Surrogate-model predictions

1. Nb₃Te(110)/Tc(101̄0): surrogate r²SCAN+rVV10 work of separation W_sep 4.96 J m⁻²
2. TaNi₂(001)/OsAl₂(001): surrogate r²SCAN+rVV10 (remark: this method failed a lab check: work of separation) work of separation W_sep 4.88 J m⁻²
3. WO₃(001)/SrTiN₂(001): surrogate r²SCAN+rVV10 work of separation W_sep 0.86 J m⁻²
4. TaNi₂(110)/MnAl(001): surrogate r²SCAN+rVV10 work of separation W_sep 4.2 J m⁻²
5. fcc Co(111)/CrB(010): surrogate r²SCAN+rVV10 work of separation W_sep 5.74 J m⁻²
6. Ni₃C(101̄4)/cubic GaN(100): surrogate r²SCAN+rVV10 (remark: this method failed a lab check: work of separation) work of separation W_sep 4.12 J m⁻²
7. Ag₂GeS₃(100)/InN(101̄0): surrogate r²SCAN+rVV10 work of separation W_sep 0.76 J m⁻²
8. Pd₁₃Te₃(111)/TaGe₂(0001): surrogate r²SCAN+rVV10 work of separation W_sep 3.43 J m⁻²
9. K(110) on MoSi2(001) (molybdenum disilicide structure): surrogate r²SCAN+rVV10 (remark: this method has passed no lab check, and failed one on pairs that react) work of separation W_sep 1.05 J m⁻²
10. R-3m Ti8C5(0001) on I4/mmm Pa(110): surrogate r²SCAN+rVV10 work of separation W_sep 4.31 J m⁻²
11. AgBr(100)/CaNb₂O₄(100): surrogate r²SCAN+rVV10 work of separation W_sep 1.05 J m⁻²
12. AlPO₄(0001)/KErTe₂(101̄4): surrogate r²SCAN+rVV10 work of separation W_sep 1.22 J m⁻²